Estimates, from a fitted model

For each compound: ML-estimated band gap energy [electron-volts]; ML-estimated optical dielectric constant; ML-estimated formation enthalpy per atom [eV/atom]
KH6SiN2ClO2 | 6.06 2.33 -1.2
Cs2SnCu2Se0.2S3.8 | 2.14 4.97 -0.9
Sm₁.₉₈Nd₀.₀₂O₃ | 4.91 4.09 -3.8
K₂BeGeS₄ | 3.63 3.94 -1.2
BaNd₂Se₄ (Pnma) | 2.20 6.6 -2.2
CaSi₂Te₂P₂ | 1.49 8.9 -0.63
Ba₁.₄Sr₀.₆Cu₃F₂O₄ (I4/mmm) | 1.28 4.55 -2.1
K2BaAs0.1P1.9S6 | 3.65 3.99 -1.2
Ba₀.₃₉La₀.₀₀₁SnO₃.₆₀₉ | 3.35 3.30 -1.5
Bi₂Te₀.₀₇Se₂.₉₃ | 0.39 22.6 -0.28
InCdSeP | 1.41 7.7 -0.53
H₂FeC₄O₄ (Fddd) | 3.55 2.82 -0.69
ZnInIrS₄ | 1.72 7.5 -0.72
Fe₂Ge₀.₇₅Si₀.₂₅Se₄ | 0.75 9.7 -0.42
BaK₂SnO₄ | 3.79 3.19 -2.2
ZnGe0.05P0.95 | 1.34 11.6 -0.32
Na0.98K0.02Be4SbO7 | 5.42 3.00 -2.6
GeS0.11Se0.89 | 1.21 13.3 -0.28
Te₀.₄₁Se₀.₅₉ | 1.12 14.4 -0.03
La₃AgSnS₇ | 2.41 6.2 -1.7
CdNi₃O₄ | 2.25 5.4 -1.2
B₂PdSe₄ | 1.58 8.1 -0.33
Ca₄SbAsS | 1.55 7.5 -1.5
CsErSmDyS₅ | 2.36 5.3 -2.2
Eu₃Mg₂Ga₆Rh₄O₂₀ | 1.93 4.71 -2.2
Cu2CdGeTeS3 | 1.68 7.8 -0.43
Tl₂CdGeSe₄ | 1.46 8.5 -0.46
YP5 | 0.72 10.8 -0.64
Ho4Zr2S3O7 (I41/amd) | 3.45 5.1 -3.5
LaSc₃Bi₄O₁₂ | 3.07 5.5 -2.5
K₇Dy₄Mn₆BiO₂₃ | 1.67 4.89 -2.4
MnC₂(ON)₂ | 4.59 2.98 -0.76